| crystal | symmetry | functional | free-carrier plasma frequency [eV] |
|---|---|---|---|
| Ca2Pt3Sb | Pm-3m | ML-r²SCAN | 4.82 |
| Ca9Be6Ag12P2Pd14 | P-1 | ML-r²SCAN | 3.23 |
| LaPd2BiAs | P2_1/m | ML-r²SCAN | 3.48 |
| Nb15Al10Pd5W2N3 | P-62m | ML-r²SCAN | 2.12 |